Learned estimates of DFT results:

compound & method & remark & work of separation [J/m²] \\
\hline
MnSe bilayer & ML-r2SCAN+rVV10 & this method failed a lab check & 0.350 \\
ZnBr$_2$ bilayer & ML-r2SCAN+rVV10 & this method failed a lab check & 0.189 \\